{"formula": "amorphous Si40Mg38Ta22 oxide", "xc": "an ML model of a learned potential", "density [g/cm³]": 4.0}